1. amorphous Sr56Sb27Zr17 oxide: ML-r²SCAN (remark: a learned potential made the glass) predicted gap with tail states 3.46 eV
2. P-3m1 Sb2Te(0001) on a P-43m Cu3TaSe4(110) substrate: ML-r2SCAN+rVV10 with HSE06 band edges (remark: this method failed a lab check) electron barrier 1.55 eV
3. Ge2S12Sn3Ta3 (space group P63/mcm), Ge–Ta exchange defect, charge: 0: ML-r²SCAN energy to exchange two nearby atoms 1.97 eV
4. HfO2 (hafnium oxide) (space group P21/c), Si_i defect: an ML model of the study of a defect (r2SCAN, against HSE06's band edges) (remark: further charges may be stable) defect's formation energy in mid-gap, under the growth that favours it 1.68 eV
5. MgSrZn (space group P-62m): ML-r²SCAN shear modulus 14.2 GPa
6. LiTe2Y (space group R-3m), Y–Te exchange defect, charge: 0: ML-r²SCAN energy to exchange two nearby atoms 7.77 eV
7. CuSb2Yb (space group P4/nmm), (102) face: an ML model of the study of adsorption in HSE06+D4 (starting from r2SCAN's structures) adsorption energy of O by HSE06+D4 -0.35 eV
8. Pnma YAlO3(001) grown on F-43m YPtSb(110): ML-r2SCAN+rVV10 with HSE06 band edges valence offset (film less substrate) -4.21 eV